Surrogate-model predictions

Within surrogate DFT-HSE06, N_F–K_i in cubic CaF2 (remark: shallow levels aren't counted) is found to have a (+1/0) donor level above the valence band of 3.16 eV. Within ML-predicted DFT-HSE06, F_O–S_O in bixbyite In2O3 [Ia-3] (remark: shallow levels aren't counted) is found to have a (+5/+3) transition level above the valence band of 0.53 eV. Within estimated DFT-HSE06, Se on N's site next to interstitial Co in wurtzite AlN [P63mc] (remark: shallow levels aren't counted) is found to have a (+3/+2) triple donor level above the valence band of 1.01 eV. Within ML-estimated DFT-HSE06, F on N's site next to S on N's site in h-BN [P63/mmc] (remark: shallow levels aren't counted) is found to have a (0/−1) acceptor level above the valence band of 4.32 eV. Within ML-DFT-HSE06, N_O–Y_Mg in MgO (remark: shallow levels aren't counted) is found to have a (+2/+1) double donor level above the valence band of 0.5 eV. Within ML-estimated DFT-HSE06, Pd_Si–Pd_Si in Si (remark: shallow levels aren't counted) is found to have a (+2/+1) double donor level above the valence band of 0.05 eV. Ga_Ge–N_Ge in zinc-blende Si0.5Ge0.5 [F-43m] (alloy in an ordered configuration) was studied in estimated DFT-HSE06 (remark: shallow levels aren't counted), where its (0/−1) acceptor level above the valence band equals 0.69 eV. Within ML-predicted DFT-HSE06, Na_Ga–F_i in beta-Ga2O3 (remark: shallow levels aren't counted) is found to have a (−2/−3) triple acceptor level above the valence band of 2.31 eV. F_O–Na_Hf in tetragonal HfSiO4 [I41/amd] was studied in surrogate DFT-HSE06 (remark: shallow levels aren't counted), where its (+1/0) donor level above the valence band equals 0.46 eV. Mo on Zr's site next to interstitial F in monoclinic ZrO2 [P21/c] was studied in ML-predicted DFT-HSE06 (remark: shallow levels aren't counted), where its (+2/+1) double donor level above the valence band equals 0.67 eV. Al_Ga–As_O in monoclinic ZnGaInO4 [P2/m] (alloy in an ordered configuration) was studied in ML-estimated DFT-HSE06 (remark: shallow levels aren't counted), where its (+5/+3) transition level above the valence band equals 0.86 eV. Cl_N–Sc_Ga in GaN was studied in ML-estimated DFT-HSE06 (remark: shallow levels aren't counted), where its (+2/0) transition level above the valence band equals 3.01 eV. A vacancy of Y next to interstitial Fe in cubic Y2O3 [Ia-3] was studied in ML-DFT-HSE06 (remark: shallow levels aren't counted), where its (−2/−3) triple acceptor level above the valence band equals 5.17 eV. A pair made of W on the Ce site and interstitial vanadium in ceria (CeO2) [Fm-3m] was studied in ML-predicted DFT-HSE06 (remark: shallow levels aren't counted), where its (+2/+1) double donor level above the valence band equals 2.64 eV. Within estimated DFT-HSE06, Mn_W–Mo_W in tungstenite (WS2) [P63/mmc] (remark: shallow levels aren't counted) is found to have a (+1/0) donor level above the valence band of 0.32 eV. Within ML-estimated DFT-HSE06, Ag_Zr–Sr_Hf in monoclinic ordered Hf0.5Zr0.5O2 [Pc] (alloy in an ordered configuration) (remark: shallow levels aren't counted) is found to have a (−4/−5) transition level above the valence band of 2.25 eV. Within estimated DFT-HSE06, Ba on C's site next to Se on C's site in C [Fd-3m] (remark: shallow levels aren't counted) is found to have a (+2/+1) double donor level above the valence band of 0.86 eV. Within ML-estimated DFT-HSE06, P_In–Zr_In in InP (remark: shallow levels aren't counted) is found to have a (+3/+1) transition level above the valence band of 0.62 eV. Within ML-predicted DFT-HSE06, Si_O–Cl_i in rutile GeO2 (remark: shallow levels aren't counted) is found to have a (0/−1) acceptor level above the valence band of 3.48 eV. Within ML-predicted DFT-HSE06, Zn_Si–O_i in beta-Si3N4 (remark: shallow levels aren't counted) is found to have a (−1/−2) double acceptor level above the valence band of 1.85 eV. S_C–S_Si in beta-SiC was studied in ML-DFT-HSE06 (remark: shallow levels aren't counted), where its (+4/+2) transition level above the valence band equals 0.21 eV. Within surrogate DFT-HSE06, As on O's site next to Mg on Ti's site in anatase TiO2 [I41/amd] (remark: shallow levels aren't counted) is found to have a (+5/+3) transition level above the valence band of 1.79 eV. Within surrogate DFT-HSE06, F_Se–Cu_i in ZnSe (remark: shallow levels aren't counted) is found to have a (+2/0) transition level above the valence band of 1.6 eV. Within surrogate DFT-HSE06, B_Hf–Ni_Hf in monoclinic HfO2 [P21/c] (remark: shallow levels aren't counted) is found to have a (−4/−5) transition level above the valence band of 5.6 eV. Within surrogate DFT-HSE06, Mg_Al–Be_i in corundum (Al2O3) (remark: shallow levels aren't counted) is found to have a (+1/−1) transition level above the valence band of 6.41 eV. Within ML-estimated DFT-HSE06, Li_Si–Zn_Si in α-quartz SiO2 (remark: shallow levels aren't counted) is found to have a (+1/0) donor level above the valence band of 1.08 eV. Within ML-estimated DFT-HSE06, Li on Sc's site next to interstitial vanadium (V, which isn't a vacancy) in cubic Sc2O3 [Ia-3] (remark: shallow levels aren't counted) is found to have a (−1/−2) double acceptor level above the valence band of 5.36 eV. Se on O's site next to Y on Sn's site in rutile SnO2 [P42/mnm] was studied in ML-DFT-HSE06 (remark: shallow levels aren't counted), where its (+1/−1) transition level above the valence band equals 1.62 eV. Sn on Ga's site next to interstitial P in zinc-blende GaP [F-43m] was studied in ML-DFT-HSE06 (remark: shallow levels aren't counted), where its (+2/+1) double donor level above the valence band equals 0.5 eV. La_Zr–V_Zr in tetragonal ZrSiO4 [I41/amd] was studied in ML-estimated DFT-HSE06 (remark: shallow levels aren't counted), where its (+1/0) donor level above the valence band equals 0.64 eV. Within ML-DFT-HSE06, V_Cd–N_i in CdTe (remark: shallow levels aren't counted) is found to have a (+2/+1) double donor level above the valence band of 0.02 eV.